Estimated by a model fitted to DFT

rhombohedral Pd$_{20}$Te$_{7}$(11$\bar{2}$0) on a tetragonal Hf$_{3}$Ge$_{2}$(100) substrate was studied in ML-estimated r²SCAN+rVV10, where its work of separation equals 3.79 J m-2.

cubic YNi$_{2}$(110) on an orthorhombic Fe$_{3}$Al$_{2}$Si$_{4}$(010) substrate was studied in ML-estimated r²SCAN+rVV10, where its work of separation equals 4.09 J m-2.

Within ML-estimated r²SCAN+rVV10, tetragonal Pd$_{4}$S(100) on a tetragonal Mo$_{2}$N(101) substrate is found to have a work of separation of 4.87 J m-2.

hexagonal Er(0001) on a cubic Pt(110) substrate was studied in ML-estimated r²SCAN+rVV10, where its work of separation equals 5.67 J m-2.

orthorhombic LaAsTe(001) on a hexagonal KSnAs(10$\bar{1}$0) substrate was studied in ML-estimated r²SCAN+rVV10, where its work of separation equals 0.65 J m-2.

Within ML-estimated r²SCAN+rVV10, P3121 Te(10-10) on I-42m Cu2CdSnTe4(101) is found to have a work of separation of 0.38 J m-2.

cubic Mg$_{2}$Ge(111) on an orthorhombic BaSi$_{2}$O$_{5}$(100) substrate was studied in ML-estimated r²SCAN+rVV10, where its work of separation equals 0.65 J m-2.

Im-3m Fe(110) on P63mc MoN(10-10) was studied in ML-estimated r²SCAN+rVV10, where its work of separation equals 4.2 J m-2.

cubic Ir(100) on a hexagonal ZrNi$_{3}$(10$\bar{1}$0) substrate was studied in ML-estimated r²SCAN+rVV10, where its work of separation equals 5.64 J m-2.

rhombohedral ScCl$_{3}$(0001) on a cubic PbTe(100) substrate was studied in ML-estimated r²SCAN+rVV10, where its work of separation equals 0.21 J m-2.

Within ML-estimated r²SCAN+rVV10, tetragonal SnO$_{2}$(101) on a trigonal SnS$_{2}$(0001) substrate is found to have a work of separation of 0.25 J m-2.

Within ML-estimated r²SCAN+rVV10, P42/mnm IrO2(100) on Fd-3m C(110) (remark: this method failed a lab check: work of separation) is found to have a work of separation of 3.99 J m-2.

cubic LiF(100) on a cubic RuSe$_{2}$(100) substrate was studied in ML-estimated r²SCAN+rVV10, where its work of separation equals 0.28 J m-2.

orthorhombic TiB(001) on a hexagonal Tm(0001) substrate was studied in ML-estimated r²SCAN+rVV10, where its work of separation equals 3.75 J m-2.

Within ML-estimated r²SCAN+rVV10, cubic HfC(100) on a trigonal BaMg$_{2}$As$_{2}$(0001) substrate (remark: this method failed a lab check: work of separation) is found to have a work of separation of 0.86 J m-2.

orthorhombic TiB(001) on an orthorhombic V$_{2}$C(010) substrate was studied in ML-estimated r²SCAN+rVV10, where its work of separation equals 4.66 J m-2.

Within ML-estimated r²SCAN+rVV10, orthorhombic Bi$_{2}$TeO$_{6}$(010) on an orthorhombic La$_{3}$TaO$_{7}$(100) substrate is found to have a work of separation of 1.11 J m-2.

Within ML-estimated r²SCAN+rVV10, cubic LaMg$_{3}$(110) on a tetragonal Mo$_{2}$B(101) substrate is found to have a work of separation of 2.92 J m-2.

Within ML-estimated r²SCAN+rVV10, orthorhombic Sr$_{2}$GeSe$_{4}$(100) on a cubic CsBr(110) substrate is found to have a work of separation of 0.41 J m-2.

cubic ZrRu(110) on an orthorhombic SrCaGe(100) substrate was studied in ML-estimated r²SCAN+rVV10 (remark: this method failed a lab check: work of separation), where its work of separation equals 1.59 J m-2.

Within ML-estimated r²SCAN+rVV10, cubic RuAl(110) on a tetragonal La$_{2}$O$_{2}$Te(102) substrate (remark: this method failed a lab check: work of separation) is found to have a work of separation of 1.13 J m-2.

Within ML-estimated r²SCAN+rVV10, orthorhombic SrRuO$_{3}$(100) on a rhombohedral BiAlO$_{3}$(11$\bar{2}$0) substrate (remark: this method failed a lab check: work of separation) is found to have a work of separation of 3.44 J m-2.

cubic ZrOS(110) on a cubic MgSe(100) substrate was studied in ML-estimated r²SCAN+rVV10, where its work of separation equals 0.69 J m-2.

cubic YPt$_{2}$(111) on a hexagonal Pd$_{2}$Si(11$\bar{2}$1) substrate was studied in ML-estimated r²SCAN+rVV10, where its work of separation equals 3.04 J m-2.